Machine-learning estimates for materials that may not exist (not calculations):

We ran ML-HSE06 on a learned potential's paths on F diffusing interstitially in Rb₂Y₂(SeO₃)₃F₂ in No. 8 (ion charge: -1, path: the easiest) and found that its diffusion barrier is 0.36 eV. We ran ML-HSE06 on a learned potential's paths on migration of the Mg vacancy in Hg₂Mg₃SeTe₄ in No. 119 (ion charge: 2, path: the easiest) and found that its diffusion barrier is 0.84 eV. We ran ML-r²SCAN+rVV10 on the (031) face of MnRu₃ in No. 59 and found that its E_surf is 2.99 J/m^2. We ran ML-r²SCAN on Ba₃Pt₇Ir₂ in No. 5 and found that its formation energy is -0.59 eV per atom. We ran ML-r²SCAN on Sc₄TiMnPt₄ in No. 10 and found that its K0 is 129 GPa. We ran ML-r²SCAN on Rb₂Cd₂Si₂O₇ in No. 162 and found that its estimated band gap is 3.28 eV. When CaCu2Si in P21/m is calculated with ML-r²SCAN, the estimated band gap is 0.00 eV. When Sr3SnO4 in Pmn21 is calculated with ML-HSE, the high-frequency dielectric constant is 3.97.